Surrogate-model predictions

With estimated r2SCAN+rVV10, we obtain for P63/mmc MnSb (10-10) with a Fm-3m ThSe (100) overlayer a separation work of 1.45 J/m2.